- Fm-3m NaH(100) on P213 FeSi(100): ML-r2SCAN+rVV10 with HSE06 band edges valence offset (film less substrate) -2.30 eV
- orthorhombic magnesium heptaboride (001)/cubic silicon(111): ML-r2SCAN+rVV10 with HSE06 band edges valence offset (film less substrate) -0.70 eV
- rhombohedral La4Ti3O12(0001)/β-ZrMo2O8(20-1), fit 2: ML-r2SCAN+rVV10 with HSE06 band edges valence offset (film less substrate) 1.13 eV
- cubic strontium oxide (100)/cubic barium stannate (110): ML-r2SCAN+rVV10 with HSE06 band edges valence offset (film less substrate) 1.82 eV
- cubic zinc gallate (110)/monoclinic lanthanum tantalate (100): ML-r2SCAN+rVV10 with HSE06 band edges valence offset (film less substrate) -0.25 eV
- cubic lead selenide (111)/t-HfO2(001), fit 3: ML-r2SCAN+rVV10 with HSE06 band edges valence offset (film less substrate) 4.71 eV
- rhombohedral RbHoS2(0001)/hexagonal zinc oxide (0001)A: ML-r2SCAN+rVV10 with HSE06 band edges (remark: 4f levels left out) valence offset (film less substrate) 2.05 eV
- tetragonal barium molybdate (112)/cubic germanium(110): ML-r2SCAN+rVV10 with HSE06 band edges valence offset (film less substrate) -4.78 eV
- P-3m1 SrMg2Bi2(10-11) on F-43m CdTe(111)A, fit 2: ML-r2SCAN+rVV10 with HSE06 band edges valence offset (film less substrate) 1.09 eV
- P213 OsSi(100) on I222 Ag2BaSnSe4(001): ML-r2SCAN+rVV10 with HSE06 band edges valence offset (film less substrate) -0.18 eV
- P21/c Pb2O3(100) on F-43m GaP(110): ML-r2SCAN+rVV10 with HSE06 band edges valence offset (film less substrate) -0.84 eV
- R-3 Y6WO12(11-20) on Fd-3m Ge(100): ML-r2SCAN+rVV10 with HSE06 band edges valence offset (film less substrate) -3.17 eV